Machine-learning estimates, not calculations

With estimated r2SCAN+rVV10, we obtain for a cubic PrMg(110)/orthorhombic ScSi(010) stack an interfacial work of separation of 1.6 J/m^2. With estimated r2SCAN+rVV10, we obtain for Im-3m Nb(110) on Cmcm KCuO2(010) (remark: this method failed a lab check: work of separation) an interfacial work of separation of 0.3 J/m^2. With estimated r2SCAN+rVV10, we obtain for a tetragonal NbRu(111)/orthorhombic Cr$_{3}$C$_{2}$(001) stack an interfacial work of separation of 4.6 J/m^2. Calculations on P6/mmm LaCu2(10-11) on Pnma GeS(100) with estimated r2SCAN+rVV10 (remark: this method failed a lab check: work of separation) yield an interfacial work of separation of 1.4 J/m^2. With estimated r2SCAN+rVV10, we obtain for a cubic RbCl(110)/orthorhombic Sr$_{2}$Ta$_{2}$O$_{7}$(010) stack an interfacial work of separation of 0.5 J/m^2. With estimated r2SCAN+rVV10, we obtain for a tetragonal HfSiS(001)/orthorhombic ScAlO$_{3}$(100) stack (remark: this method failed a lab check: work of separation) an interfacial work of separation of 0.4 J/m^2. Calculations on a cubic BaMoO$_{3}$(110)/cubic BaZrO$_{3}$(110) stack with estimated r2SCAN+rVV10 (remark: this method failed a lab check: work of separation) yield an interfacial work of separation of 3.1 J/m^2. Calculations on P4/mmm PdHg(110) on P63/mcm Ti5Si3(0001) with estimated r2SCAN+rVV10 yield an interfacial work of separation of 3 J/m^2. Calculations on a hexagonal Ru$_{7}$B$_{3}$(0001)/cubic Nb$_{3}$Au(111) stack with estimated r2SCAN+rVV10 yield an interfacial work of separation of 5.9 J/m^2. Calculations on Pa-3 PdAs2(110) on R-3m PdCoO2(01-12) with estimated r2SCAN+rVV10 yield an interfacial work of separation of 1.5 J/m^2. With estimated r2SCAN+rVV10, we obtain for a cubic RhSi(100)/tetragonal NbTe$_{4}$(100) stack an interfacial work of separation of 1 J/m^2. With estimated r2SCAN+rVV10, we obtain for a cubic TiC(100)/6H SiC(10$\bar{1}$0) stack (remark: this method failed a lab check: work of separation) an interfacial work of separation of 3.6 J/m^2. Calculations on a cubic ZrN(100)/hexagonal RhTe(10$\bar{1}$0) stack with estimated r2SCAN+rVV10 yield an interfacial work of separation of 1.4 J/m^2. Calculations on a tetragonal Ba$_{2}$Nb$_{5}$O$_{9}$(001)/rhombohedral Cr$_{2}$O$_{3}$(0001) stack with estimated r2SCAN+rVV10 (remark: this method failed a lab check: work of separation) yield an interfacial work of separation of 2.3 J/m^2. With estimated r2SCAN+rVV10, we obtain for an orthorhombic YGe(111)/cubic Ni$_{3}$Ge(100) stack an interfacial work of separation of 3.7 J/m^2. With estimated r2SCAN+rVV10, we obtain for a Sc(0001)/PdSi(111) (MnP structure) stack (remark: this method has passed no lab check, and failed one on pairs that react) an interfacial work of separation of 3.6 J/m^2. With estimated r2SCAN+rVV10, we obtain for Fm-3m Ca(110) on P4/n SrBr2(001) (remark: this method failed a lab check: work of separation) an interfacial work of separation of 0.5 J/m^2. Calculations on a Tl(0001)/B-ended MgB$_{2}$(0001) (aluminium diboride structure) stack with estimated r2SCAN+rVV10 (remark: this method has passed no lab check, and failed one on pairs that react) yield an interfacial work of separation of 1.9 J/m^2. With estimated r2SCAN+rVV10, we obtain for a tetragonal HfH$_{2}$(101)/tetragonal Hf$_{5}$Te$_{4}$(110) stack an interfacial work of separation of 1.2 J/m^2. Calculations on a Sr(001)/ZrO$_{2}$(210) (polar orthorhombic hafnia structure) stack with estimated r2SCAN+rVV10 (remark: this method failed a lab check: a work of adhesion's change between two substrates) yield an interfacial work of separation of 1.3 J/m^2. With estimated r2SCAN+rVV10, we obtain for a cubic LaBi(100)/trigonal SrMg$_{2}$Bi$_{2}$(10$\bar{1}$1) stack (remark: this method failed a lab check: work of separation) an interfacial work of separation of 0.9 J/m^2. Calculations on a cubic ScAl$_{3}$(111)/cubic TmIn$_{3}$(111) stack with estimated r2SCAN+rVV10 yield an interfacial work of separation of 1.9 J/m^2. Calculations on a Pb(111)/SnO2-ended BaSnO$_{3}$(001) (cubic perovskite structure) stack with estimated r2SCAN+rVV10 (remark: this method failed a lab check: a work of adhesion's change between two substrates) yield an interfacial work of separation of 1 J/m^2. With estimated r2SCAN+rVV10, we obtain for P63/mmc Mo2GaC(0001) on Fm-3m Pb(100) an interfacial work of separation of 2.7 J/m^2. With estimated r2SCAN+rVV10, we obtain for a tetragonal MoO$_{2}$(001)/hexagonal WN(0001) stack an interfacial work of separation of 3.7 J/m^2. Calculations on Pm-3m PaIr3(100) on P63/mmc Hf(10-10) with estimated r2SCAN+rVV10 yield an interfacial work of separation of 5.7 J/m^2. With estimated r2SCAN+rVV10, we obtain for Pbcn W2C(010) on P4/mmm MnIr(112) an interfacial work of separation of 4.5 J/m^2. Calculations on P63/mmc Pm(0001) on Pm-3m ErMg(111) with estimated r2SCAN+rVV10 yield an interfacial work of separation of 2.1 J/m^2. Calculations on Fm-3m PbSe(110) on I-42d CdSnAs2(101) with estimated r2SCAN+rVV10 yield an interfacial work of separation of 0.6 J/m^2. Calculations on an orthorhombic FeB(210)/tetragonal Zr$_{3}$Te(100) stack with estimated r2SCAN+rVV10 yield an interfacial work of separation of 2.9 J/m^2. With estimated r2SCAN+rVV10, we obtain for P6/mmm NbB2(0001) on P21/c MoO2(010) an interfacial work of separation of 3.6 J/m^2. With estimated r2SCAN+rVV10, we obtain for a cubic Mg$_{2}$Ge(111)/trigonal TiS$_{2}$(0001) stack an interfacial work of separation of 1 J/m^2.